Surrogate-model predictions

Compound & Functional & Work of separation [J/m²] \\
\hline
P63/mmc PtSb(10-11) on R-3c Ni3C(01-12) & estimated r²SCAN+rVV10 & 3.07 \\